Task: estimate the ML-r2SCAN+U result for C1 Mn1 O3 (No. 13).
Answer: shear modulus 37.2 GPa